Surrogate-model predictions

With ML-HSE06 hybrid DFT, we obtain for the Pd–F complex (PdSi–FC) in 4H-silicon carbide a binding energy (positive if they attract) (between neutral defects) of 4.36 eV. Calculations on the N–Mg complex (N_i–Mg_Ge) in alpha-quartz germania (P3121) with ML-HSE06 hybrid DFT yield a binding energy (positive if they attract) (Mg_Ge(-2) + N_i(-1) → Mg_Ge–N_i(-3)) of -1.1 eV. Calculations on the Sb–Bi complex (SbSi–BiSi) in zinc-blende SiGe (an ordered alloy) with estimated HSE06 hybrid DFT yield a binding energy (positive if they attract) (between neutral defects) of 0.34 eV. Calculations on the Sr–Ga complex (SrLa–GaLa) in hexagonal lanthana with ML-predicted HSE06 hybrid DFT (remark: shallow levels aren't counted) yield a transition level above valence band (+1/0) of 0.68 eV. Calculations on the S–P complex (SGe–PGe) in germanium with ML-HSE06 hybrid DFT yield a binding energy (positive if they attract) (P_Ge(+1) + S_Ge(0) → P_Ge–S_Ge(+1)) of 0.92 eV. Calculations on In on Ga's site next to Mo on Ga's site in wurtzite GaN (P63mc) with ML-estimated HSE06 hybrid DFT yield a binding energy (positive if they attract) (In_Ga(0) + Mo_Ga(+3) → In_Ga–Mo_Ga(+3)) of -0.04 eV. Calculations on the Ni–Y complex (Ni_i–Y_Hf) in monoclinic hafnia with ML-predicted HSE06 hybrid DFT (remark: shallow levels aren't counted) yield a transition level below conduction band (+1/0) of 3.2 eV. Calculations on the Zn–Na complex (ZnIn–NaIn) in indium(III) phosphide with surrogate HSE06 hybrid DFT yield a binding energy (positive if they attract) (Na_In(-2) + Zn_In(-1) → Na_In–Zn_In(-3)) of -0.55 eV.